| compound | functional | Wad (unrelaxed) [J m-2] |
|---|---|---|
| monolayer WSSe (Se side down) on NiTe2 | ML-r²SCAN+rVV10 | 0.30 |
| 1L PtTe₂/graphite | ML-r²SCAN+rVV10 | 0.28 |
| 1L ZrNCl/Cd(0001) | ML-r²SCAN+rVV10 | 0.36 |
| monolayer MoSSe (S side down) on Pb(110) | ML-r²SCAN+rVV10 | 0.48 |
| 1L ZrS₂/Mo(110) | ML-r²SCAN+rVV10 | 2.50 |
| 1L SnS/ZrC(100) | ML-r²SCAN+rVV10 | 0.91 |
| 1L ZrS₂/As(0001) | ML-r²SCAN+rVV10 | 0.31 |
| 1L SnS/Ni(111) | ML-r²SCAN+rVV10 | 1.68 |
| 1L MoSe₂/TaSe₂ | ML-r²SCAN+rVV10 | 0.32 |
| 1L BiOI/Ti(0001) | ML-r²SCAN+rVV10 | 1.22 |
| 1L PdSe₂/NbN(100) | ML-r²SCAN+rVV10 | 2.61 |
| 1L SnS/VN(100) | ML-r²SCAN+rVV10 | 0.66 |
| 1L GeSe/Zr(0001) | ML-r²SCAN+rVV10 | 4.72 |
| 1L SnS₂/Hf(0001) | ML-r²SCAN+rVV10 | 8.51 |
| 1L BiOCl/Cu(111) | ML-r²SCAN+rVV10 | 0.41 |
| 1L PtSe₂/In(101) | ML-r²SCAN+rVV10 | 0.56 |